Surrogate-model predictions

ML-hybrid DFT (HSE06) predicts that the carbon-strontium pair (CO–SrAl) in α-aluminum(III) oxide has a complex binding energy (C_O′′ + Sr_Al′ ⇌ (C_O-Sr_Al)′′′, > 0 is attractive) of -0.58 eV.

ML-hybrid DFT (HSE06) predicts that Br on O's site next to La on Hf's site in HfO2 [Pca21] has a complex binding energy (Br_O^{•••} + La_Hf^{•} ⇌ (Br_O-La_Hf)^{••••}, > 0 is attractive) of 0.67 eV.

ML-hybrid DFT (HSE06) gives the sodium-beryllium pair (Na_Ga–Be_i) in gallium mononitride (GaN) a complex binding energy (Fermi energy at the conduction band edge, > 0 is attractive) of 3.04 eV.